# Machine-learning estimates for known or invented materials

[ML-r2SCAN+rVV10 with HSE06 band edges] K3Na2AlGe2S8 [C2, #5], Na vacancy, in the growth environment that most promotes this defect (remark: further charges may be stable): formation energy with Fermi level in mid gap = 0.23 eV
[an ML model of the study of a defect (r2SCAN, against HSE06's band edges)] InAlSb2 [I-42d, #122], H interstitial (remark: further charges may be stable): defect's formation energy in mid-gap, under the growth that favours it = 1.78 eV
[ML-r2SCAN with HSE06 band edges] Mg5Se4S [R3m, #160], Ta dopant on a S site, in the growth environment that most promotes this defect (remark: further charges may be stable): formation energy with Fermi level in mid gap = 2.95 eV
[ML-r2SCAN+rVV10 with HSE06 band edges] Cs3BiSe3 [P213, #198], Se-on-Bi antisite, in the growth environment that most promotes this defect (remark: further charges may be stable): formation energy with Fermi level in mid gap = 0.89 eV
[ML-r2SCAN with HSE06 band edges] Y2O2Te [I4/mmm, #139], N dopant on a Te site, in the growth environment that most promotes this defect (remark: further charges may be stable): formation energy with Fermi level in mid gap = 2.29 eV
[ML-r2SCAN with HSE06 band edges] MgCd2S3 [Imm2, #44], Cu interstitial, in the growth environment that most promotes this defect (remark: further charges may be stable): formation energy with Fermi level in mid gap = 0.86 eV
[ML-r2SCAN+rVV10 with HSE06 band edges] Ag2SnTe2S [Cmc21, #36], H interstitial, in the growth environment that most promotes this defect (remark: further charges may be stable): formation energy with Fermi level in mid gap = 1.26 eV